ML estimates for known or invented materials (not calculations)

ML-hybrid DFT (HSE06) predicts that a Mg1 O5 Si1 Te1(100) slab (space group #2) (from the bulk band edges) has an ionization energy of 6.89 eV.

ML-hybrid DFT (HSE06) predicts that an As1 Ga1 O4(112) slab (space group #12) (from the bulk band edges) has an ionization energy of 9.40 eV.

ML-r2SCAN+rVV10 gives the (100) surface of Si5H18C10O4F2 (space group P21) (from the bulk band edges) an ionization energy of 5.52 eV.

ML-hybrid DFT (HSE06) gives a Ca1 Cr2 Ni5 O12 Rh2(101̄1) slab (space group #162) (from the bulk band edges) an ionization energy of 5.37 eV.

ML-hybrid DFT (HSE06) predicts that the (110) surface of Cs3AlO3 (space group C2/m) (from the bulk band edges) has an ionization energy of 3.09 eV.

ML-r2SCAN+U predicts that the (001) surface of MnVBMo2O11 (space group Pnma) (from the bulk band edges) has an ionization energy of 7.51 eV.

ML-DFT (r2SCAN) gives an Al2 Ge1 Se1(110) slab (space group #122) (from the bulk band edges) an ionization energy of 5.26 eV.

ML-DFT (r2SCAN) gives the (0001) surface of NaYS2 (space group R-3m) (from the bulk band edges) an ionization energy of 3.53 eV.

ML-DFT (r2SCAN) gives an Ag1 As1 Cs2(110) slab (space group #63) (from the bulk band edges) an ionization energy of 1.99 eV.

ML-r2SCAN+U predicts that a F2 O3 S1 Sr2(011) slab (space group #62) (from the bulk band edges) has an ionization energy of 6.14 eV.

ML-hybrid DFT (HSE06) predicts that a Ba1 Fr2 Nb2 O7(201̄) slab (space group #12) (from the bulk band edges) has an ionization energy of 4.49 eV.

ML-DFT (r2SCAN) gives a Mg5 O6(101̄) slab (space group #12) (from the bulk band edges) an ionization energy of 5.32 eV.

ML-hybrid DFT (HSE06) gives an Ag1 Au1 O4 Sc2(112̄0) slab (space group #166) (from the bulk band edges) an ionization energy of 4.90 eV.

ML-r2SCAN+U gives the (001) surface of CoP4O12 (space group P-1) (from the bulk band edges) an ionization energy of 9.27 eV.

ML-r2SCAN+U gives an ordered AlW₀.₅Mo₀.₅O₂Cl₄(001) slab (space group #12) (from the bulk band edges) an ionization energy of 7.10 eV.

ML-hybrid DFT (HSE06) predicts that the (100) surface of Sb2S7 (space group P21/c) (from the bulk band edges) has an ionization energy of 6.13 eV.

ML-DFT (r2SCAN) predicts that a Cr1 N2(101̄2) slab (space group #194) (from the bulk band edges) has an ionization energy of 4.59 eV.

ML-hybrid DFT (HSE06) gives an Al10 Cu3 O20 Zn2(101̄1) slab (space group #163) (from the bulk band edges) an ionization energy of 7.15 eV.

ML-hybrid DFT (HSE06) predicts that the (100) surface of Na2InCrSe4 (space group P2/m) (from the bulk band edges) has an ionization energy of 5.53 eV.

ML-DFT (r2SCAN) predicts that an Ag5 O4 Te1(011) slab (space group #58) (from the bulk band edges) has an ionization energy of 5.29 eV.

ML-hybrid DFT (HSE06) gives a Br12 Cl2 La2 Na5 Tl3(011) slab (space group #2) (from the bulk band edges) an ionization energy of 6.99 eV.

ML-hybrid DFT (HSE06) predicts that the (100) surface of TiP2Se7 (space group Fddd) (from the bulk band edges) has an ionization energy of 6.06 eV.

ML-hybrid DFT (HSE06) gives a Ca1 Hf1 O8 P2(001) slab (space group #12) (from the bulk band edges) an ionization energy of 6.19 eV.

ML-r2SCAN+U predicts that the (2-1-14) surface of GaAlVF6 (space group P312) (from the bulk band edges) has an ionization energy of 4.81 eV.